Machine-learning estimates, not calculations

According to ML-predicted HSE06, the nearest-neighbour configuration of Cu occupying one Zr site and Nb at a site normally held by Zr in baddeleyite (ZrO2) has an energy gain upon Cu_Zr(+1) + Nb_Zr(+1) → Cu_Zr–Nb_Zr(+2) of 0.06 eV.